# Surrogate-model predictions for materials that may not exist

Crystal & Space group & Theory & Remark & top zone-centre optical mode [cm⁻¹] \\
\hline
titanium phosphide (TiP$_3$) & Im-3 & ML-r2SCAN & without LO-TO splitting & 431 \\
Ca$_2$MnGe$_2$O$_8$ & Fm-3m & ML-r2SCAN & without LO-TO splitting & 794 \\
Li$_2$Hf$_2$RhPtAlSn & R3m & ML-r2SCAN & without LO-TO splitting & 429 \\
calcium silver fluoride (CaAg$_2$F$_8$) & C2/c & ML-r2SCAN & without LO-TO splitting & 615 \\
hafnium tin oxide (Hf$_2$SnO$_6$) & C2/m & ML-r2SCAN0 & without LO-TO splitting & 772 \\
K$_3$TeO(SH)S$_3$ & Pmn2$_1$ & ML-r2SCAN+rVV10 & without LO-TO splitting & 3145 \\
copper indium tin selenide (CuInSnSe$_4$) & C2/m & ML-r2SCANh & without LO-TO splitting & 230 \\
ZrNbO$_3$N & P2$_1$ & ML-HSE06 & without LO-TO splitting & 832 \\
cesium sodium manganese arsenide (Cs$_5$NaMn$_3$As$_4$) & Pnna & ML-r2SCANh & without LO-TO splitting & 248 \\
Ni(AtO$_3$)$_2$·H$_2$O & P2$_1$/c & ML-r2SCAN0 & without LO-TO splitting & 3775 \\
CsRbCdSiSe$_4$ & R3 & ML-r2SCAN & without LO-TO splitting & 421 \\
La2Ti4O11 & Pm-3 & ML-r2SCAN & without LO-TO splitting & 796 \\
calcium manganese arsenide (Ca$_2$MnAs$_2$) & Ibam & ML-r2SCAN & without LO-TO splitting & 257 \\
calcium beryllium arsenide (CaBe$_2$As$_2$) & Pmm2 & ML-r2SCAN & without LO-TO splitting & 552 \\
magnesium mercury phosphide (MgHg$_2$P$_2$) & P-3m1 & ML-HSEsol & without LO-TO splitting & 280 \\
lanthanum titanium osmium oxide (La$_7$Ti$_4$OsO$_{21}$) & P-3c1 & ML-r2SCAN+U & without LO-TO splitting & 782 \\
aluminum chromium oxide (Al$_2$Cr$_3$O$_{12}$) & Pbcn & ML-r2SCAN & without LO-TO splitting & 1089 \\
V(AsO$_4$)F & Pna2$_1$ & ML-r2SCAN+U & without LO-TO splitting & 994 \\
GaSbO$_3$ & Cc & ML-r2SCAN+U & without LO-TO splitting & 790 \\
lanthanum terbium telluride (LaTbTe$_3$) & Pnma & ML-r2SCAN+rVV10 & without LO-TO splitting & 171 \\
C$_{11}$H$_{14}$N$_4$ & P-1 & ML-r2SCAN & without LO-TO splitting & 3175 \\
V-Rh-Ir-Zn compound VRhIrZn & F-43m & ML-r2SCAN & without LO-TO splitting & 234 \\
Lu5B9O21 & P-1 & ML-r2SCAN & without LO-TO splitting & 1373 \\
Cu$_6$V$_2$SeS$_7$ & R3m & ML-r2SCAN+rVV10 & without LO-TO splitting & 473 \\